Neural-network predictions for known or invented materials

According to ML-r2SCAN+rVV10 with HSE06 band edges, a missing I atom in monoclinic K₁₆In₈Pt₃I₃₆ in P2₁, #4 (remark: further charges may be stable) has a transition level above valence band (+1/0) of 1.04 eV.
At the ML-HSE level, a N atom occupying a Se lattice site in tetragonal KRbHgGeSe₄ in I-4, #82 (remark: further charges may be stable) shows a transition level above valence band (+1/0) of 0.33 eV.
At the ML-r2SCAN+rVV10 with HSE06 band edges level, a Nb atom occupying a Mo lattice site in hexagonal molybdenum ditelluride in P-6m2, #187 (remark: further charges may be stable) shows a transition level above valence band (+1/0) of 0.02 eV.
At the ML-r2SCAN with HSE06 band edges level, a Sb atom occupying a Sn lattice site in monoclinic ordered MgSi₀.₃₇₅Sn₀.₅Ge₀.₁₂₅As₂ in P2₁, #4 (remark: further charges may be stable) shows a transition level above valence band (+1/0) of 1.23 eV.